1. Ag$_2$CdSiSe$_2$S$_2$ [#42]: ML-r2SCAN zero point energy 32.5 meV/atom